Estimates from a network trained on simulations for possibly hypothetical materials (not simulated directly):

With ML-r²SCAN, we obtain for melt-quenched amorphous silicon yttrium aluminum oxynitride (Si$_{0.45}$Y$_{0.31}$Al$_{0.24}$O$_{0.973}$N$_{0.501}$) (remark: a learned potential made the glass) an energy of formation of -2.57 eV/atom. With ML-r2SCAN+D3, we obtain for melt-quenched amorphous Te$_{0.84}$As$_{0.1}$Ge$_{0.06}$ (remark: a learned potential made the glass) an energy of formation of 0.11 eV/atom. With ML-r2SCAN+D3, we obtain for amorphous Sb35Ge14Se44S7 (remark: a learned potential made the glass) an energy of formation of -0.13 eV/atom. Calculations on amorphous Si60Al25Ta15 oxide with ML-r²SCAN (remark: a learned potential made the glass) yield an energy of formation of -2.94 eV/atom. Calculations on melt-quenched amorphous Al$_{0.42}$Y$_{0.4}$Si$_{0.15}$Ta$_{0.03}$O$_{1.6}$ with ML-r²SCAN (remark: a learned potential made the glass) yield an energy of formation of -3.38 eV/atom. With ML-r2SCAN+D3, we obtain for melt-quenched amorphous Ge$_{0.44}$Se$_{0.2}$Te$_{0.19}$Si$_{0.17}$ (remark: a learned potential made the glass) an energy of formation of 0.00 eV/atom. With ML-r²SCAN, we obtain for melt-quenched amorphous Si$_{0.81}$Ta$_{0.12}$Y$_{0.07}$O$_{x}$ (remark: a learned potential made the glass) an energy of formation of -2.97 eV/atom. With ML-r²SCAN, we obtain for amorphous As36Al33Ta31 oxide (remark: a learned potential made the glass) an energy of formation of -2.65 eV/atom. Calculations on amorphous Sb26Si15S59 with ML-r2SCAN+D3 (remark: a learned potential made the glass) yield an energy of formation of -0.39 eV/atom. With ML-r²SCAN, we obtain for melt-quenched amorphous lanthanum silicon aluminum oxynitride (La$_{0.63}$Si$_{0.28}$Al$_{0.09}$O$_{1.193}$N$_{0.298}$) (remark: a learned potential made the glass) an energy of formation of -3.02 eV/atom. With ML-r²SCAN, we obtain for melt-quenched amorphous Ti$_{0.47}$La$_{0.44}$Si$_{0.09}$O$_{1.78}$ (remark: a learned potential made the glass) an energy of formation of -3.30 eV/atom. Calculations on melt-quenched amorphous Se$_{0.54}$As$_{0.3}$Si$_{0.16}$ with ML-r2SCAN+D3 (remark: a learned potential made the glass) yield an energy of formation of -0.17 eV/atom. With ML-r²SCAN, we obtain for melt-quenched amorphous Si$_{0.54}$Al$_{0.31}$Sr$_{0.15}$O$_{1.7}$ (remark: a learned potential made the glass) an energy of formation of -3.07 eV/atom. With ML-r²SCAN, we obtain for melt-quenched amorphous Si$_{0.53}$La$_{0.38}$Ta$_{0.09}$O$_{1.86}$ (remark: a learned potential made the glass) an energy of formation of -3.26 eV/atom. With ML-r2SCAN+D3, we obtain for amorphous Al10Sb18Te62Se10 (remark: a learned potential made the glass) an energy of formation of -0.10 eV/atom. Calculations on amorphous Si84Al16 oxynitride with 28% N with ML-r²SCAN (remark: a learned potential made the glass) yield an energy of formation of -2.32 eV/atom. Calculations on melt-quenched amorphous S$_{0.41}$As$_{0.28}$Ga$_{0.18}$Ge$_{0.13}$ with ML-r2SCAN+D3 (remark: a learned potential made the glass) yield an energy of formation of -0.29 eV/atom. With ML-r2SCAN+D3, we obtain for melt-quenched amorphous Se$_{0.31}$As$_{0.3}$Ga$_{0.25}$Te$_{0.14}$ (remark: a learned potential made the glass) an energy of formation of -0.25 eV/atom. With ML-r²SCAN, we obtain for melt-quenched amorphous Si$_{0.55}$Al$_{0.31}$Ti$_{0.14}$O$_{1.85}$ (remark: a learned potential made the glass) an energy of formation of -2.99 eV/atom. With ML-r2SCAN+D3, we obtain for amorphous Ge34Sb9Te57 (remark: a learned potential made the glass) an energy of formation of 0.04 eV/atom. With ML-r²SCAN, we obtain for amorphous Mg38As33Al26Ti3 oxide (remark: a learned potential made the glass) an energy of formation of -2.67 eV/atom. Calculations on amorphous Si73Mg27 oxide with ML-r²SCAN (remark: a learned potential made the glass) yield an energy of formation of -2.91 eV/atom. With ML-r²SCAN, we obtain for amorphous Si–Mg–O–N (24 at.% Si, 19.6 at.% Mg, 33.8 at.% O and 22.5 at.% N) (remark: a learned potential made the glass) an energy of formation of -2.14 eV/atom. With ML-r²SCAN, we obtain for melt-quenched amorphous La$_{0.65}$Si$_{0.22}$Sc$_{0.07}$Al$_{0.06}$O$_{1.61}$ (remark: a learned potential made the glass) an energy of formation of -3.47 eV/atom. Calculations on melt-quenched amorphous S$_{0.64}$Si$_{0.21}$As$_{0.15}$ with ML-r2SCAN+D3 (remark: a learned potential made the glass) yield an energy of formation of -0.42 eV/atom. With ML-r²SCAN, we obtain for melt-quenched amorphous Mg$_{0.63}$Si$_{0.31}$Al$_{0.06}$O$_{1.34}$ (remark: a learned potential made the glass) an energy of formation of -2.93 eV/atom. Calculations on melt-quenched amorphous Ge$_{0.35}$As$_{0.26}$Se$_{0.23}$Al$_{0.16}$ with ML-r2SCAN+D3 (remark: a learned potential made the glass) yield an energy of formation of -0.28 eV/atom. Calculations on amorphous Si60Ta28Sc12 oxide with ML-r²SCAN (remark: a learned potential made the glass) yield an energy of formation of -3.00 eV/atom. Calculations on melt-quenched amorphous Sb$_{0.8}$Ge$_{0.12}$Ga$_{0.07}$Se$_{0.01}$ with ML-r2SCAN+D3 (remark: a learned potential made the glass) yield an energy of formation of -0.02 eV/atom. With ML-r²SCAN, we obtain for amorphous S85Ta15 oxide (remark: a learned potential made the glass) an energy of formation of -2.10 eV/atom. Calculations on melt-quenched amorphous aluminum lanthanum germanium oxynitride (Al$_{0.41}$La$_{0.32}$Ge$_{0.27}$O$_{0.869}$N$_{0.511}$) with ML-r²SCAN (remark: a learned potential made the glass) yield an energy of formation of -2.34 eV/atom. Calculations on melt-quenched amorphous silicon scandium oxynitride (Si$_{0.65}$Sc$_{0.35}$O$_{1.132}$N$_{0.462}$) with ML-r²SCAN (remark: a learned potential made the glass) yield an energy of formation of -2.57 eV/atom.